These calculated values have been blurred a little, so none is exact

Within approximate HSE06, the nearest-neighbour pair of substitutional N on the C site and an interstitial H atom in 3C-SiC (F-43m) is found to have a reaction energy gain for N_C(+1) + H_i(-1) → N_C–H_i(0) of 0.35 eV.
Nitrogen on the oxygen site paired with yttrium replacing a hafnium atom in HfO2 (Pca21) was studied in approximate HSE06, where its charge-conserving binding energy for N_O(+3) + Y_Hf(-1) → N_O–Y_Hf(+2) equals 0.76 eV.
S replacing an O atom beside In on the Zn site in wurtzite ZnO was studied in approximate HSE06, where its binding energy with the Fermi level at mid-gap equals -0.11 eV.
Within approximate HSE06, C substituting for N next to substitutional Fe on the Ga sublattice in wurtzite GaN is found to have a complex binding energy, C_N(-1) + Fe_Ga(0) → C_N–Fe_Ga(-1) of 0.32 eV.